## Hg$_{0.125}$Zn$_{0.875}$Se$_{0.625}$Te$_{0.375}$/InP heterojunction, pseudomorphic on InP(110)
ML-HSE06 with spin–orbit coupling results
remark: this method failed a lab check
conduction band step from Hg$_{0.125}$Zn$_{0.875}$Se$_{0.625}$Te$_{0.375}$ to InP: -0.2 eV

## Cs$_{3}$NbS$_{4}$ (space group #215)
ML-r2SCAN+rVV10 results
electron effective mass m*: 1.8 m_0

## BeGa gate electrode on a-HfSiO$_{4}$
ML-r²SCAN results
remark: a learned potential made the glass
work of separation with slabs frozen at the interface geometry: 1.2 J m-2

## Rb2PtTe2 (space group Immm)
ML-r²SCAN results
high-frequency dielectric constant ε$_{∞}$ (r2SCAN): 6.2

## CsKAgTeBr (space group #2)
ML-r2SCAN+rVV10 results
E$_{f}$: -1.2 eV per atom

## Zn$_{2}$Be$_{3}$Si$_{5}$N$_{10}$ (space group #33)
ML-HSE06 results
estimated VBM–CBM gap: 5.9 eV

## Na$_{3}$Br$_{2}$Cl (space group #71)
ML-r2SCAN+rVV10 results
electron effective mass m*: 0.4 m_0

## Ca$_{2}$NiAu (space group #123)
ML-r²SCAN results
plasma energy: 5.2 eV